Compound & Space group & System & Theory & Remark & Result \\
\hline
crystalline CrTaC$_{2}$/a-ZrO$_{2}$ gate stack & - & - & ML-DFT-r2SCAN & a learned potential made the glass; this method failed a lab check & effective work function (EWF) 4.16 eV \\
C$_{7}$H$_{6}$Cl$_{2}$N$_{2}$O & No. 14 & - & ML-r2SCAN+rVV10 & - & bulk modulus B 14.5 GPa \\
holmium zinc nitride (Ho$_{3}$ZnN) & No. 62 & - & ML-DFT-r2SCAN & - & modulus of elasticity in shear 61 GPa \\
ML MoS$_{2}$/a-Tm$_{0.7}$Zn$_{0.3}$O$_{1.16}$N$_{0.13}$ interface & - & - & ML-r2SCAN with hybrid band edges & a learned potential made the glass; this method failed a lab check; 4f levels left out & CBO (Tm$_{0.7}$Zn$_{0.3}$O$_{1.16}$N$_{0.13}$ relative to MoS$_{2}$) 2.51 eV \\
tungsten cobalt germanide (WCo$_{4}$Ge$_{2}$) & No. 136 & - & ML-DFT-r2SCAN & - & heat of formation 0.09 eV/atom \\
junction between In$_{x}$Al$_{1-x}$As (x = 0.3125) and AlAs$_{1-x}$Sb$_{x}$ (x = 0.25), pseudomorphic on In$_{0.375}$Ga$_{0.625}$As(001) & - & - & ML-HSE06 + spin-orbit coupling & this method failed a lab check & VBO (In$_{0.3125}$Al$_{0.6875}$As relative to AlAs$_{0.75}$Sb$_{0.25}$) -0.16 eV \\
Cu$_{3}$KP$_{3}$O$_{8}$F$_{6}$ & No. 15 & - & ML-DFT-r2SCAN & - & effective mass (holes) 9.9 m_e \\
Ti$_{4}$ScCa$_{2}$Sr$_{6}$O$_{10}$ & No. 9 & - & ML-DFT-r2SCAN & - & Drude plasma frequency 1.19 eV \\
MAX-phase Zr$_{2}$InN (0001) on a monoclinic Ga$_{2}$O$_{3}$ (100) substrate & - & - & ML-r2SCAN+rVV10 & this method failed a lab check & work of separation per unit area 2.63 J m-2 \\
InLa3O6 & P21/m & - & ML-DFT-r2SCAN & - & effective mass (holes) 3.9 m_e \\
MgZr$_{3}$Zn$_{2}$ intermetallic & No. 123 & vacancy-mediated magnesium self-diffusion, path: the easiest & ML-r2SCAN on a learned potential's paths & - & activation energy for migration 0.72 eV \\
junction between In$_{x}$Ga$_{1-x}$As (x = 0.25) and In$_{0.125}$Al$_{0.875}$As$_{0.125}$P$_{0.875}$, pseudomorphic on GaAs(110) & - & - & ML-HSE06 + spin-orbit coupling & this method failed a lab check & VBO (In$_{0.25}$Ga$_{0.75}$As relative to In$_{0.125}$Al$_{0.875}$As$_{0.125}$P$_{0.875}$) 0.94 eV \\